Machine-learning estimates, not calculations

Within surrogate DFT-HSE06, O on Zr's site next to Se on O's site in monoclinic ZrO2 (P21/c) is found to have a binding energy (positive if they attract) (O_Zr(-1) + Se_O(0) → O_Zr–Se_O(-1)) of 1.95 eV.
Within surrogate DFT-HSE06, the Mo-Li pair (Mo_Hf–Li_Hf) in monoclinic HfO2 (P21/c, #14) is found to have a binding energy (positive if they attract) (Li_Hf(-3) + Mo_Hf(+1) → Li_Hf–Mo_Hf(-2)) of 0.97 eV.
Within ML-predicted DFT-HSE06, the W-C pair (W_Hf–C_Hf) in ZrHfO4 (Pc, #7) (chemically ordered alloy) (remark: shallow levels aren't counted) is found to have a transition level above valence band (+3/+2) of 0.62 eV.
Diffusion of the H_Si-V_Si complex in 4H-SiC (P63mc, #186) (-1 charge state) was studied in surrogate DFT-r2SCAN, where its migration barrier equals 4.59 eV.
Within ML-predicted DFT-HSE06, Br on O's site next to interstitial Na in rhombohedral LaAlO3 (R-3c) (remark: shallow levels aren't counted) is found to have a transition level above valence band (+4/+2) of 0.25 eV.
The W-Cl pair (W_Al–Cl_O) in theta-Al2O3 was studied in surrogate DFT-HSE06 (remark: shallow levels aren't counted), where its transition level above valence band (+3/+2) equals 2.17 eV.
Within ML-DFT-HSE06, the vacancy-Sn pair (V_O–Sn_Si) in α-quartz SiO2 (P3221, #154) (remark: shallow levels aren't counted) is found to have a transition level above valence band (+2/0) of 2.13 eV.
The Li-Ag pair (Li_i–Ag_Si) in diamond cubic Si was studied in ML-DFT-HSE06 (remark: shallow levels aren't counted), where its transition level above valence band (+1/0) equals 0.36 eV.
The vacancy-Ga pair (V_S–Ga_Mo) in 2H-MoS2 was studied in ML-predicted DFT-HSE06, where its binding energy (positive if they attract) (Ga_Mo(-2) + v_S(-1) → Ga_Mo–v_S(-3)) equals 0.25 eV.
Within estimated DFT-HSE06, the Mn-Ge pair (Mn_i–Ge_In) in bixbyite In2O3 (remark: shallow levels aren't counted) is found to have a transition level above valence band (+3/+2) of 1.62 eV.
The W-Te pair (W_Ga–Te_Sb) in zinc-blende GaSb (F-43m, #216) was studied in estimated DFT-HSE06 (remark: shallow levels aren't counted), where its transition level below conduction band (+1/0) equals 0.39 eV.
Within surrogate DFT-HSE06, the Re-La pair (Re_Si–La_Hf) in hafnon (HfSiO4) is found to have a binding energy (positive if they attract) (La_Hf(-1) + Re_Si(+2) → La_Hf–Re_Si(+1)) of 0.8 eV.
The Mn-Al pair (Mn_Ge–Al_Ge) in α-Ge was studied in estimated DFT-HSE06, where its binding energy (positive if they attract) (Al_Ge(-1) + Mn_Ge(+1) → Al_Ge–Mn_Ge(0)) equals 0.5 eV.
The Zr-Zn pair (Zr_Al–Zn_Al) in wurtzite AlN (P63mc, #186) was studied in ML-estimated DFT-HSE06 (remark: shallow levels aren't counted), where its transition level below conduction band (+1/0) equals 5.2 eV.